Compound; Theory; Remark; Predicted Tauc gap [eV]
amorphous germanium-phosphorus-tellurium (17 at.% Ge, 8 at.% P and 75 at.% Te); ML-r2SCAN with HSE06's shift; "a learned potential made the glass; this method failed a lab check"; 0.57
a-P₁₅.₆Si₁₃.₂Ba₅.₉O₅₂.₈N₁₂.₄; ML-r2SCAN with HSE06's shift; "a learned potential made the glass; this method failed a lab check"; 5.91
a-Zr₂₅Si₈.₃O₆₆.₇; ML-r2SCAN with HSE06's shift; "a learned potential made the glass; this method failed a lab check"; 5.28
amorphous P67Hf18Al10Ti5 oxide; ML-r2SCAN with HSE06's shift; "a learned potential made the glass; this method failed a lab check"; 4.78
amorphous Ni59Si31Lu10 oxide; ML-r2SCAN with HSE06's shift; "a learned potential made the glass; this method failed a lab check"; 4.65
a-Si₂₁.₈Al₁₂.₃P₁.₁O₆₄.₈; ML-r2SCAN with HSE06's shift; "a learned potential made the glass; this method failed a lab check"; 6.61
a-(Hf₀.₈₂Zr₀.₁₂Si₀.₀₆)O₂; ML-r2SCAN with HSE06's shift; "a learned potential made the glass; this method failed a lab check"; 5.42
amorphous Si48B41Fe11 oxynitride with 50% N; ML-r2SCAN with HSE06's shift; "a learned potential made the glass; this method failed a lab check"; 4.24